Estimates from a network trained on simulations for real and hypothetical materials

Q: What does ML-r2SCAN+rVV10 with HSE06 band edges give for the Rh (111)/ZnO (10−10) interface?
A: The electron barrier is 0.5 eV.

Q: What does ML-HSE06 give for Sr3CaIr8 [R3m]?
A: The predicted band gap is 0.0 eV.